ScRh3 on GaN(0001) was studied in ML-r2SCAN with HSE06 band edges (remark: this method failed a lab check), where its EF − Ev at the interface equals 1.88 eV.

Within ML-DFT (r2SCAN), AgSeO₄ in P1̄, no. 2 is found to have a cohesive energy Ec of 3.28 eV/atom.

C12H8ClN3OSe in P-1 was studied in ML-r2SCAN + spin-orbit coupling, where its r2SCAN Eg w/ SOC equals 2.23 eV.

antiperovskite Dy₃AlC was studied in ML-DFT (r2SCAN), where its phonon free energy at 100 K equals 28.7 meV/atom.

Y₂Ge₃Zn₆ in Cmmm, no. 65 was studied in ML-DFT (r2SCAN), where its 400–700 nm absorption cross section per volume of a sphere in water in the small-particle limit equals 9.4 μm²/μm³.

Ti3Tc2Cu in Im-3m was studied in ML-DFT (r2SCAN), where its solar absorptance at zero transmittance equals 41.0 %.

BaLaBiTe in P4/mmm, no. 123 was studied in ML-r2SCAN+rVV10, where its crystallographic density Dx equals 6.46 g cm⁻³.

OIr₄In₆ in P2₁/c, no. 14 was studied in ML-DFT (r2SCAN), where its luminous transmittance T_lum for a 10 nm thin film equals 34.1 %.

Within ML-DFT (r2SCAN), LaCo₂GaC in Cmcm, no. 63 is found to have a reflectance at the dip minimum of 46.8 %.

C₉H₁₁BrCu₂O₁₀ in Cmcm, no. 63 was studied in ML-r2SCAN+rVV10 shifted to the HSE06 gap, where its α at 589 nm (direct transitions only) equals 0.0 per μm.

Within ML-DFT (r2SCAN), VPd₄Zn in P4/mmm, no. 123 is found to have a ρλ product along the best axis of 10.3 ×10⁻¹⁶ Ω m².

Ba2ZnSnS5 in Cmc21 was studied in ML-r2SCAN+rVV10 shifted to the HSE06 gap, where its birefringence at 589 nm equals 0.183.

Within ML-DFT (r2SCAN), Mg₁₈Al₃Zn₂In₆Pd₉ in P4/mmm, no. 123 is found to have a single-crystal elastic constant C66 of 45.6 GPa.

Within ML-r2SCAN with HSE06 band edges, W on the Se site in Hf₂N₂Se in P6₃/mmc, no. 194 (in the growth regime where the defect forms most readily) (remark: further charges may be stable) is found to have an E_form at the VBM (q = -1) of 5.65 eV.

Within ML-DFT (r2SCAN), Co₃Ge₂IrS₁₆ in I4/mmm, no. 139 is found to have a bulk resistivity × electron mean free path of 100 ×10⁻¹⁶ Ω m².

Within ML-DFT (r2SCAN), LaMn₄Fe₅ in P4/mmm, no. 123 is found to have a reflectance at the dip minimum of 51.7 %.